However they are worded, all statements below give machine-learned estimates of the named method's results, not calculations or measurements. Some random noise has been added.

Applied to a layer of TiN(001) on a substrate of LaPO4(010) (monazite structure) with an amount of S equivalent to 1/4 ML sandwiched between them (remark: this method failed a lab check: a work of adhesion's change between two substrates), ML-estimated r2SCAN+rVV10 gives the work of separation as about 0.3 J/m².
The short answer is that the ML-estimated HSE06 capture energy (drop in energy on adding one neutral interstitial to the neutral cluster) for a complex of one vacancy and four Si on adjoining lattice sites in Ge with an interstitial Mo atom attached is 3.8 eV.
In the case of Sn(100) on tugarinovite-type MoO2(010) with a sheet density of 1.2e15 Cl atoms per cm² where the two meet (remark: not checked against measurements), the relaxed work of separation (impurity left on the energetically preferred surface) from ML-estimated r2SCAN is about 0.5 J/m2.
For the neutral binding energy (referenced to the two isolated neutral defects, positive if pairing is favoured) for a complex of an interstitial Ni atom and an interstitial Nb atom at nearest-neighbour separation in zinc-blende GaP, the ML-estimated HSE06 value is 0.8 eV.
